Estimates, from a fitted model

Columns: ML-estimated band gap [eV]; ML-estimated shear modulus [gigapascals]; ML-estimated bulk modulus B [gigapascals]
ZnIn$_2$Te$_{1.02}$Se$_{2.98}$ 1.72 19 36.2
I41/amd HoV0.8Mn0.2O4 3.16 53 140
Fe$_{0.6}$In$_{2.4}$Nb$_2$AsS$_{11}$ 1.51 18 35.4
TlIn0.9Al0.1SnS4 2.06 13 23.4
Ga1.99Sn0.01O3 4.94 80 186
Sr$_{8.007}$Ge$_{2.043}$Bi$_{7.799}$Dy$_{0.15}$Se$_{24}$ 0.73 20 41.0
Tl$_{0.1}$Na$_{0.9}$DyS$_2$ 3.35 30 48.9
Cs$_2$CaSnSe$_4$ 2.43 9 17.7